Machine-learned estimates follow: all values approximate what the named method would give, and none is a calculation or measurement. Some random noise has been added.

The ML-predicted r2SCAN+rVV10 data give the work of separation (relaxed, with the impurity staying on whichever surface gives the lower energy) for a film of Cu(111) on B-terminated MgB₂(101̄4) with 0.22 ML of Cl at the interface (remark: this method has passed no lab check, and failed one on pairs that react) as 1.3 J m-2.
For the E_bind (neutral pair from neutral constituents, > 0 is attractive) for a sulfur dopant on a tellurium site adjacent to a germanium dopant on a zinc site in zinc telluride, the ML-predicted HSE value is 0.32 eV.
For reference, the ML-predicted HSE binding energy E$_{b}$ (positive means attraction) for neutral pair from neutral constituents for Cl on O's site next to F on O's site in cubic Sc2O3 (Ia-3) is 0.2 eV.
Applied to the vacancy-dopant cluster TeZnV in diamond-cubic germanium (Fd-3m) (remark: all defects neutral), ML-predicted HSE gives the cumulative binding energy as 3.8 eV.
Q: What is the ML-predicted HSE binding energy (positive if they attract) (between neutral defects) for a defect pair of a Hf interstitial defect and a substitutional H impurity at the Ge site (Hf_i–H_Ge) in zinc-blende Si0.5Ge0.5 (alloy in an ordered configuration)? A: 3.01 eV.
When the complex formed by the cobalt interstitial and the tantalum interstitial in CuAu-type In0.5Ga0.5As (an ordered alloy) is treated with ML-predicted HSE, the complex binding energy (neutral defects, energy released on pairing) is 1.6 eV.
For reference, the ML-predicted HSE binding energy (positive if bound) for neutral defects for W_Ga-V_O in monoclinic Ga₂O₃ is -0.85 eV.
Modelling one Mn atom in an interstitial position held at the BeV complex in germanium (remark: all defects neutral) with ML-predicted HSE, one finds that the incremental interstitial binding energy is 3.3 eV.
When a pair made of an interstitial Cr atom and a substitutional Ag dopant in diamond-cubic germanium (Fd-3m) is treated with ML-predicted HSE, the association energy (neutral defects, > 0 is attractive) is 1.3 eV.
As for a complex of La-site Sr and the Li interstitial (Sr_La–Li_i) in rhombohedral lanthanum aluminate, the binding energy (positive if they attract) (between neutral defects) with ML-predicted HSE comes out at 4.86 eV.
